formula & theory & remark & result \\
\hline
amorphous Al0.6Zr0.4O1.7 on monolayer WS2 & ML-r2SCAN with hybrid band edges & a learned potential made the glass; this method failed a lab check & conduction-band edge of Al0.6Zr0.4O1.7 above that of WS2 1.74 eV \\
InAs–a-Zr0.9Be0.1O1.9 interface & ML-r2SCAN with hybrid band edges & a learned potential made the glass; this method failed a lab check & conduction-band edge of Zr0.9Be0.1O1.9 above that of InAs 2.93 eV \\
amorphous Ti0.6B0.4O1.31N0.33 on GaN & ML-r2SCAN with hybrid band edges & a learned potential made the glass; this method failed a lab check & conduction-band edge of Ti0.6B0.4O1.31N0.33 above that of GaN 0.89 eV \\
GaN–a-Ba0.8Al0.2O1.1 interface & ML-r2SCAN with hybrid band edges & a learned potential made the glass; this method failed a lab check & conduction-band edge of Ba0.8Al0.2O1.1 above that of GaN 1.17 eV \\
GaN–a-Mg2Lu2O5 interface & ML-r2SCAN with hybrid band edges & a learned potential made the glass; this method failed a lab check & conduction-band edge of Mg2Lu2O5 above that of GaN 1.15 eV \\
amorphous Ta0.6La0.4O1.8N0.2 on monolayer WS2 & ML-r2SCAN with hybrid band edges & a learned potential made the glass; this method failed a lab check & conduction-band edge of Ta0.6La0.4O1.8N0.2 above that of WS2 1.82 eV \\
amorphous Be2Y2O5 on GaN & ML-r2SCAN with hybrid band edges & a learned potential made the glass; this method failed a lab check & conduction-band edge of Be2Y2O5 above that of GaN 1.93 eV \\
4H-SiC–a-Y2Zr2O7 interface & ML-r2SCAN with hybrid band edges & a learned potential made the glass; this method failed a lab check & conduction-band edge of Y2Zr2O7 above that of 4H-SiC 0.23 eV \\
amorphous Y0.8Mg0.2O1.4 on Si & ML-r2SCAN with hybrid band edges & a learned potential made the glass; this method failed a lab check & conduction-band edge of Y0.8Mg0.2O1.4 above that of Si 1.69 eV \\
GaN–a-Dy0.6Ti0.4O1.46N0.16 interface & ML-r2SCAN with hybrid band edges & a learned potential made the glass; this method failed a lab check; 4f levels left out & conduction-band edge of Dy0.6Ti0.4O1.46N0.16 above that of GaN 1.07 eV \\
amorphous Al0.6Sn0.4O1.24N0.31 on Si & ML-r2SCAN with hybrid band edges & a learned potential made the glass; this method failed a lab check & conduction-band edge of Al0.6Sn0.4O1.24N0.31 above that of Si -0.25 eV \\
GaN–a-Ti0.9Y0.1O1.19N0.51 interface & ML-r2SCAN with hybrid band edges & a learned potential made the glass; this method failed a lab check & conduction-band edge of Ti0.9Y0.1O1.19N0.51 above that of GaN 0.13 eV \\